Estimates for ideal, clean interfaces

compound & method & remark & W_sep [J/m2] \\
\hline
ScGe2(021)/NiAl(110) junction & ML-r²SCAN+rVV10 & - & 2.4 \\
Nb3Pt(110)/YPd3(100) junction & ML-r²SCAN+rVV10 & - & 4.3 \\
AgInTe2(110)/KLaS2(10-14) junction & ML-r²SCAN+rVV10 & - & 0.4 \\
cubic TaN(100)/Ba2In2O5(100) junction & ML-r²SCAN+rVV10 & this method failed a lab check: work of separation & 2.6 \\
ZrMo2(111)/tetragonal YSi2(103) junction & ML-r²SCAN+rVV10 & - & 4 \\
Na(111)/LuPO4(100) junction & ML-r²SCAN+rVV10 & this method failed a lab check: work of separation & 0.7 \\
ThO2(110)/CsHgF3(110) junction & ML-r²SCAN+rVV10 & - & 1.1 \\
Mo3B2(201)/ThOTe(001) junction & ML-r²SCAN+rVV10 & this method failed a lab check: work of separation & 0.9 \\